crystal & space group & functional & result \\
\hline
tetragonal BaYIn$_{4}$PPd$_{2}$ & P$\bar{4}$, no. 81 & ML-DFT (r2SCAN) & vibrational free energy at 298 K -53 meV/atom \\
cubic bismuth trifluoride & Fd$\bar{3}$m, no. 227 & ML-DFT (r2SCAN) & hole DOS effective mass 6.3 m_0 \\